Surrogate-model predictions

estimated r2SCAN+rVV10 gives Ta(100) (Im-3m) covered by Pd$_{3}$S(110) (Cmcm) a separation work of 4.96 J m-2.
estimated r2SCAN+rVV10 predicts that MgAg(110) (Pm-3m) covered by CuAu(110) (P4/mmm) has a separation work of 2.51 J m-2.
estimated r2SCAN+rVV10 gives Pb$_{2}$ZrTiO$_{6}$(110) (I4mm) [perovskite (100)] covered by ZrS(001) (P4/nmm) (remark: this method failed a lab check: work of separation) a separation work of 0.89 J m-2.
estimated r2SCAN+rVV10 gives PrHg(111) (Pm-3m) covered by Nb$_{3}$Si$_{2}$(110) (P4/mbm) a separation work of 2.76 J m-2.